Estimated by a model fitted to DFT

When P4/mbm Mo3B2(100) on P3121 BaZnO2(01-12) is calculated with surrogate r2SCAN+rVV10 (remark: this method failed a lab check: work of separation), the interface separation energy is 2.45 J/m². We ran surrogate r2SCAN+rVV10 on Cmcm YGe(111) on P213 OsSi(110) (remark: this method failed a lab check: work of separation) and found that its interface separation energy is 2.87 J/m². When Ti3B4(001) [Immm] covered by Tl(0001) [P6_3/mmc] is calculated with surrogate r2SCAN+rVV10, the interface separation energy is 1.86 J/m². When Li3Sb(110) [Fm-3m] covered by HfW2(111) [Fd-3m] is calculated with surrogate r2SCAN+rVV10 (remark: this method failed a lab check: work of separation), the interface separation energy is 2.29 J/m². When MnPt(101) [P4/mmm] covered by LaSn3(100) [Pm-3m] is calculated with surrogate r2SCAN+rVV10, the interface separation energy is 2.34 J/m². We ran surrogate r2SCAN+rVV10 on Imma BaAg2(011) on Fm-3m Ir(111) and found that its interface separation energy is 2.45 J/m². When F-43m GaN(111)B on R-3m KLaO2(0001) is calculated with surrogate r2SCAN+rVV10, the interface separation energy is 1 J/m². When Pm-3m LaMg(110) on R-3m SrCN2(01-12) is calculated with surrogate r2SCAN+rVV10 (remark: this method failed a lab check: work of separation), the interface separation energy is 1.09 J/m². We ran surrogate r2SCAN+rVV10 on CoCr2O4(100) [Fd-3m] covered by RbGeI3(100) [Pm-3m] and found that its interface separation energy is 1.02 J/m². We ran surrogate r2SCAN+rVV10 on Ti(0001) bonded to TiO2-terminated BaTiO3(001) (remark: this method failed a lab check: a work of adhesion's change between two substrates) and found that its work of interfacial separation per unit area is 3.52 J/m². When FePt(001) [P4/mmm] covered by La(111) [Fm-3m] is calculated with surrogate r2SCAN+rVV10, the interface separation energy is 3.76 J/m². We ran surrogate r2SCAN+rVV10 on Ti(0001) bonded to SrO(110) (remark: this method failed a lab check: a work of adhesion's change between two substrates) and found that its work of interfacial separation per unit area is 2.28 J/m².